Predictions of a model fitted to DFT for possibly hypothetical materials (not simulated directly):

ML-DFT-r2SCAN run on Pd2Mg4LiCsO9 in Pbam finished: bulk modulus = 106 GPa
ML-r2SCAN+rVV10 run on Li4IBr3 in Cmm2 finished: hole mass = 2.1 m_e
ML-DFT-r2SCAN run on (100)-oriented V8Nb3TiB8C4 surface in Cmmm finished: surface energy = 3.2 J/m²
ML-r2SCAN+rVV10 run on Ir(111) on B-ended ZrB2(0001) (aluminium diboride structure) (remark: this method failed a lab check) finished: work of separation = 5.0 J/m²
an ML model of a dielectric-dependent hybrid with spin–orbit coupling run on junction between β-Al0.5In0.25Ga1.25O3 and β-Al1.5In0.5O3, coherently strained to (−201)-oriented β-Ga2O3 (remark: this method failed a lab check) finished: hole barrier from the first layer into the second = 0.2 eV
ML-DFT-HSE06 run on MnHgH3F3 in P3 finished: electronic permittivity = 2.9
ML-r2SCAN+rVV10 run on Co6NbTa2Se2S4 in Pnma finished: plasma frequency = 1.1 eV
ML-r2SCAN+rVV10 with HSE06 band edges run on P-3m1 Ta2C(01-11) on P-4m2 HgCdTe2(100) [zincblende (110)] (remark: this method failed a lab check) finished: electron barrier = -0.5 eV
ML-DFT-r2SCAN run on W3La3Sr11C2N19 in P-4 finished: electron effective mass = 1.4 electron masses
ML-DFT-r2SCAN run on Ag8Fe3ScSm4O16 in P-3m1, at 300 K finished: isotopically pure lattice thermal conductivity = 5 W/(m K)
ML-DFT-r2SCAN run on (101)-oriented BaSnV2O8 surface in C2/m finished: surface energy = 0.6 J/m²
ML-DFT-r2SCAN run on Co3Hf3Y3Ge2N11 in P1 finished: bulk modulus = 175 GPa
ML-r2SCAN+rVV10 with HSE06 band edges run on orthorhombic GeS (100) covered by orthorhombic HfSi (210) (remark: this method failed a lab check) finished: electron barrier = 0.8 eV
ML-r2SCAN+rVV10 run on non-crystalline boron strontium silicon oxide (Sr/(B+Sr+Si) = 0.38, Si/(B+Sr+Si) = 0.21) (remark: a learned potential made the glass) finished: formation energy = -3.0 eV/atom
ML-DFT-r2SCAN run on GaCoLa2 in P1 finished: formation energy = -0.3 eV per atom
ML-DFT-r2SCAN run on Sn2Be3YP in Cmcm (remark: without LO-TO splitting) finished: highest zone-center phonon = 606 cm⁻¹
ML-r2SCAN+rVV10 run on non-crystalline titanium zirconium silicon oxide (Ti0.46Zr0.35Si0.19O2) (remark: a learned potential made the glass) finished: Young's modulus = 113 GPa
ML-DFT-r2SCAN run on RhPd8 in I4/mmm finished: bulk modulus = 188 GPa
ML-DFT-r2SCAN run on RhGe/O-terminated diamond (111) interface finished: interface energy = -2.3 J/m²
ML-r2SCAN with HSE06 band edges run on Nb3In/3C-SiC (001) interface (remark: this method failed a lab check) finished: electron barrier = 0.4 eV
ML-DFT-HSE06 run on Ru7SnZn8F56 in P-1 finished: predicted band gap = 2.7 eV
ML-r2SCAN on a learned potential's paths run on zinc-blende aluminum nitride, Al vacancy (V(Al)) diffusion, ion charge: 3, path: the easiest finished: migration barrier = 2.3 eV
ML-DFT-r2SCAN run on Ni14La2C in P42/mnm finished: predicted band gap = 0.0 eV
ML-r2SCAN+rVV10 with HSE06 band edges run on trigonal CaI2 (0001) on top of monoclinic Ca3WO6 (010), coincidence cell 2 finished: valence offset (film less substrate) = 0.5 eV